Estimated by a model fitted to DFT

Within ML-r²SCAN+rVV10, the SrWO4(001)/LiCoO2(10-14) interface is found to have an interface separation energy of 0.9 J/m². Within ML-r²SCAN+rVV10, the ZrNi3(10-10)/CdSiAs2(110) interface (remark: this method failed a lab check: work of separation) is found to have an interface separation energy of 2.9 J/m². I41/amd MoB(001) on P4/nmm PaAs2(001) was studied in ML-r²SCAN+rVV10, where its interface separation energy equals 2.3 J/m². P213 PtAl(110) on I4/mmm VNi3(112) was studied in ML-r²SCAN+rVV10, where its interface separation energy equals 3.7 J/m². the Hf3Ge2(100)/tetragonal MoO2(100) interface was studied in ML-r²SCAN+rVV10, where its interface separation energy equals 2.7 J/m². Within ML-r²SCAN+rVV10, the MoSi2(001)/SiC2N4(110) interface (remark: this method failed a lab check: work of separation) is found to have an interface separation energy of 1 J/m². Al(111) on Ta-ended Ta2AlC(0001) (211 MAX structure) was studied in ML-r²SCAN+rVV10 (remark: this method has passed no lab check, and failed one on pairs that react), where its work of interfacial separation per unit area equals 4 J/m². the B6P(01-12)/LaYO3(110) interface was studied in ML-r²SCAN+rVV10, where its interface separation energy equals 1.8 J/m². Within ML-r²SCAN+rVV10, Fm-3m NbN(100) on Pnnm FeP2(101) (remark: this method failed a lab check: work of separation) is found to have an interface separation energy of 2.3 J/m². the Sb(0001)/Ba4As2O(110) interface was studied in ML-r²SCAN+rVV10 (remark: this method failed a lab check: work of separation), where its interface separation energy equals 0.4 J/m². Within ML-r²SCAN+rVV10, Cmc21 Ag2GeS3(100) on P-62m CaAgAs(10-10) is found to have an interface separation energy of 1 J/m². Within ML-r²SCAN+rVV10, Fd-3m NdMg2(100) on Fm-3m Cu(111) is found to have an interface separation energy of 2.3 J/m². Within ML-r²SCAN+rVV10, the TiSi2(021) (Cmcm)/CaZn2P2(0001) interface (remark: this method failed a lab check: work of separation) is found to have an interface separation energy of 1.1 J/m². Within ML-r²SCAN+rVV10, the UO3(100)/RbMnF3(100) interface is found to have an interface separation energy of 1 J/m². SrO-terminated SrTiO3(001) covered by Zn(0001) was studied in ML-r²SCAN+rVV10 (remark: this method failed a lab check: a work of adhesion's change between two substrates), where its work of interfacial separation per unit area equals 0.7 J/m². the BaI2(101)/InGaAs2(100) [zincblende (110)] interface was studied in ML-r²SCAN+rVV10, where its interface separation energy equals 0.4 J/m². Within ML-r²SCAN+rVV10, the Cu(111)/K2PtCl4(111) interface (remark: this method failed a lab check: work of separation) is found to have an interface separation energy of 0.4 J/m². the NbGa3(001)/Ag3Sn(001) interface was studied in ML-r²SCAN+rVV10, where its interface separation energy equals 2 J/m². Within ML-r²SCAN+rVV10, the ZrS2(0001)/BaBiO3(001) interface is found to have an interface separation energy of 0.4 J/m². the MgAl2O4(110)/Cs2PtC2(10-10) interface was studied in ML-r²SCAN+rVV10, where its interface separation energy equals 0.5 J/m². the ZnP2(001)/CaO2(001) interface was studied in ML-r²SCAN+rVV10, where its interface separation energy equals 0.6 J/m². the ScTaO4(010)/BaNiF6(10-10) interface was studied in ML-r²SCAN+rVV10, where its interface separation energy equals 0.7 J/m². Within ML-r²SCAN+rVV10, the Ni3B(001)/bcc W(100) interface is found to have an interface separation energy of 5.9 J/m². Within ML-r²SCAN+rVV10, Fm-3m VH2(111) on Fm-3m Fe3Si(111) is found to have an interface separation energy of 3.2 J/m². Im-3m Li(110) on C2/c LaNbO4(010) was studied in ML-r²SCAN+rVV10 (remark: this method failed a lab check: work of separation), where its interface separation energy equals 1.1 J/m². Within ML-r²SCAN+rVV10, the LaPt2(110)/TaSi2(10-10) interface is found to have an interface separation energy of 2.9 J/m². the ZrPtGe(100)/TiAl3(101) interface was studied in ML-r²SCAN+rVV10, where its interface separation energy equals 3.6 J/m². the MgS(100)/LiAlSi(100) interface was studied in ML-r²SCAN+rVV10, where its interface separation energy equals 0.7 J/m². Within ML-r²SCAN+rVV10, KCl(001) covered by Al(111) (remark: this method failed a lab check: a work of adhesion's change between two substrates) is found to have a work of interfacial separation per unit area of 0.3 J/m². Within ML-r²SCAN+rVV10, InTaO4(−111) covered by Cu(111) (remark: this method failed a lab check: a work of adhesion's change between two substrates) is found to have a work of interfacial separation per unit area of 1.1 J/m². Within ML-r²SCAN+rVV10, C2/m TaAs2(20-1) on Fm-3m ZrC(100) is found to have an interface separation energy of 1.5 J/m². the AgAlS2(101)/FeSe2(101) interface was studied in ML-r²SCAN+rVV10, where its interface separation energy equals 0.5 J/m².